Approximate values from a learned model for materials that may not exist (not first-principles results).

Crystal & Symmetry & Case & Functional & Remark & Result \\
\hline
Cu$_3$Au(111) deposited on BaO(110) (rock salt type) & - & - & ML-r²SCAN+rVV10 with HSE06 band edges & - & Φ$_{Bn}$ 1.08 eV \\
(10$\bar{1}$1) Y$_6$WTe$_2$ surface & P$\bar{6}$2m, No. 189 & - & ML-r²SCAN+rVV10 & - & E$_{surf}$ 1.06 J/m2 \\
Al0.1875Ga0.8125Sb/MgS0.125Se0.3125Te0.5625 on GaSb(001) & - & - & ML-HSE06 + spin-orbit coupling & this method failed a lab check & VBO (Al$_{0.1875}$Ga$_{0.8125}$Sb relative to MgS$_{0.125}$Se$_{0.3125}$Te$_{0.5625}$) 1.64 eV \\
a-SrLaON (39.8 at.% Sr, 10 at.% La, 41.2 at.% O and 9 at.% N) & - & - & ML-r²SCAN+rVV10 & a learned potential made the glass & Young's modulus E 51.9 GPa \\
single-layer Bi$_2$Te$_3$/Td-MoTe$_2$ interface & - & - & ML-r²SCAN+rVV10 & - & W$_{ad}$ (unrelaxed) 0.25 J/m2 \\
monoclinic KRb₃Nb₆Se₁₂ & Cm, monoclinic & - & ML-HSE06 hybrid DFT & - & predicted band gap E$_g$ 0.84 eV \\
Ca2Mg5Ag5 & Pmmm & (011) surface & ML-RPBE & - & DFT-RPBE adsorption energy E$_{ads}$ of C 3.18 eV \\
Tl$_2$MoO$_4$ (thallium molybdate) & C2, No. 5 & - & ML-HSE06 hybrid DFT & - & predicted band gap E$_g$ 4.04 eV \\
hexagonal Li$_3$P(0001)/hexagonal MoSe$_2$(0001) interface & - & - & ML-r²SCAN+rVV10 & this method failed a lab check & ideal work of separation (W$_{sep}$) 0.41 J/m2 \\
Ce2Zn2SbAsO2 & P2/m & - & ML-HSEsol & - & formation energy -1.95 eV/atom \\
ordered InTe$_{0.125}$S$_{0.875}$ & R3m, No. 160 & V$_\text{In}$, Δμ at the growth limit of lowest defect ΔH$_f$ & ML-r²SCAN+rVV10 with HSE06 band edges & further charges may be stable & formation energy (E$_F$ = E$_g$/2) 1.82 eV \\
PdSi$_2$ & Pnnm, No. 58 & - & ML-PBEsol + spin-orbit coupling & - & resistivity ρ at 300 K 23.9 μΩ-cm \\
Pa$_5$Ru & Cmmm, No. 65 & - & ML-HSE06 hybrid DFT & - & predicted band gap E$_g$ 0.00 eV \\
TiAl/diamond(100) interface & - & - & ML-r2SCAN meta-GGA & - & interfacial energy per unit area (γ$_{int}$) 2.78 J/m2 \\
(13$\bar{1}$) Cs$_4$NaAgBi$_2$ surface & C2/m, No. 12 & from the bulk band edges & ML-r²SCAN+rVV10 & - & ionization energy 2.21 eV \\
LuNb on amorphous Al2O3 & - & - & ML-r2SCAN meta-GGA & a learned potential made the glass & W$_{sep}$ (unrelaxed) 3.57 J/m2 \\